| crystal | space group | case | theory | remark | result |
|---|---|---|---|---|---|
| Fm-3m ScSe(100) on Pm-3m BaSnO3(100) | - | - | ML-r2SCAN+rVV10 with HSE06 band edges | this method failed a lab check | n-SBH -0.83 eV |
| Ba16ScGa7Nb8O48 | Fm-3m | (110) surface | ML-r²SCAN | - | surface energy γ 1.29 J/m² |
| amorphous Nb0.61In0.3Mg0.09Ox | - | - | ML-r2SCAN+rVV10 | a learned potential made the glass | mass density (ρ) 5.10 g/cm3 |
| Ag2Gd | Fd-3m, no. 227 | - | ML-GGA-PBEsol | - | room-temperature resistivity 32.4 μΩ·cm |
| Nd8Si8As3PPt24 | Cmcm | (011) surface | ML-r²SCAN | - | E_vac − EF 4.23 eV |
| B12SrTc | P4/mmm, no. 123 | - | ML-r²SCAN | - | E_f -0.27 eV atom⁻¹ |
| amorphous Hf84Ba16 oxide | - | - | ML-r²SCAN | a learned potential made the glass | static relative permittivity εr 17.4 |
| SiSbS3 | C2/m | - | ML-r2SCAN+rVV10 | - | shear modulus of elasticity 13.7 GPa |
| FrNdPo2 | P63/mmc, no. 194 | - | ML-HSE06 with spin-orbit coupling | 4f levels left out | predicted band gap Eg 1.27 eV |
| Ir2La2O12TeW | P21, no. 4 | - | ML-r²SCAN | - | E_f -2.10 eV atom⁻¹ |
| Al0.5Ga0.5As–AlAs heterointerface on Si0.375Ge0.625(001) | - | - | ML-HSE06+SOC | this method failed a lab check | valence band lineup (first layer measured from the second layer) 0.31 eV |
| amorphous In–Sb–Te (21 at.% In, 8 at.% Sb and 71 at.% Te) | - | - | ML-r2SCAN+rVV10 | a learned potential made the glass | Young's modulus E 22.9 GPa |
| Ag | I4/mmm, no. 139 | isolated Ni solute atom | ML-r²SCAN | - | heat of solution ΔH_sol from the pure element 0.91 eV |
| amorphous silicon scandium lanthanum oxynitride (Si0.57Sc0.24La0.19O1.211N0.383) | - | - | ML-r²SCAN | a learned potential made the glass | E_form -2.78 eV atom⁻¹ |
| (210)-oriented AsPdZr surface | Pnma, no. 62 | - | ML-r²SCAN | - | E_vac − EF 4.14 eV |
| (10-11)-oriented CaNi2Rh3 surface | P6/mmm, no. 191 | - | ML-r²SCAN | - | E_vac − EF 4.11 eV |